compound, space group, case, functional, remark, result
TlNiNpS3, R3, at 300 K, ML-r2SCAN, -, kL (no isotope scattering) 1.01 W/(m K)
"amorphous tantalum-hafnium-hydrogen (7 at.% Ta, 5 at.% Hf and 88 at.% H)", -, -, ML-r2SCAN, a learned potential made the glass, density 6.30 g cm⁻³